Surrogate-model predictions

| crystal | theory | remark | work of separation per unit area [J/m2] |
|---|---|---|---|
| MgGeAs2(110)/Ga2Te5(101) | ML-predicted r2SCAN+rVV10 | - | 0.89 |
| ZrB2(11-20)/OsAl2(101) | ML-predicted r2SCAN+rVV10 | this method failed a lab check: work of separation | 3.76 |
| K2UO4(001)/Hf2N2S(0001) | ML-predicted r2SCAN+rVV10 | - | 0.39 |
| SiO2(110) (I-42d)/SiS2(110) | ML-predicted r2SCAN+rVV10 | - | 0.36 |